# Estimates from a network trained on simulations for materials that may not exist (not calculations)

We ran an ML model of the study of a defect (r²SCAN+rVV10, against HSE06's band edges) on La on Cs's site in CsSrYBr6 (P-31c) (remark: further charges may be stable) and found that its defect formation energy E_f (EF at midgap, most favorable chemical potentials) is -0.46 eV.

When a (0 1 0) slab of Na3SnBi2 (Fmm2) is calculated with ML-r²SCAN+rVV10, the specific surface energy is 0.39 J m-2.

We ran ML-r²SCAN on Ca3Mg16ScPd4 (P6/mmm) and found that its B0 is 47.3 GPa.

We ran ML-r²SCAN+U on a (0001) slab of AgTi(SeO4)2 (R-3) (from the bulk band edges) and found that its ionisation energy is 6.32 eV.

When CsYZr2O6 (P1) is calculated with ML-r²SCAN+rVV10, the B0 is 81 GPa.

We ran ML-HSE06 + spin-orbit coupling on In0.375Ga0.625As0.4375Sb0.5625/Al0.5625Ga0.4375As0.25Sb0.75 on InP(001) (remark: this method failed a lab check) and found that its Ec(second layer) - Ec(first layer) is 0.63 eV.

When amorphous Al49Si30Pa21 oxynitride with 8% N is calculated with ML-HSE06 (remark: a learned potential made the glass), the predicted electronic gap counting tail states is 4.18 eV.

We ran an ML model of a dielectric-dependent hybrid + spin-orbit coupling on a SrHf0.25Sn0.75O3/KTaO3 heterostructure, pseudomorphic on SrTiO3(001) (remark: this method failed a lab check) and found that its Ec(second layer) - Ec(first layer) is -1.53 eV.

We ran ML-r²SCAN+rVV10 on a neutral Pt vacancy in PtSe (R-3m) (Pt-rich) and found that its formation enthalpy is 1.78 eV.

When Th2CAl (I-42d) is calculated with ML-r²SCAN+rVV10, the shear modulus is 37.6 GPa.

When the ML SnS/Fe(110) interface is calculated with ML-r²SCAN+rVV10, the Wad (unrelaxed) is 3.09 J m-2.

We ran ML-r²SCAN on La4ZnTi3O13 (P-1) and found that its isotopically pure average lattice thermal conductivity at 300 K (r2SCAN, BTE) is 2.21 W/m·K.